{"compound": "Cl2I2PtSc", "space_group": "No. 2", "system": "(0 1 0) surface", "method": "ML-DFT (r2SCAN)", "surface energy per unit area [J/m²]": 0.03}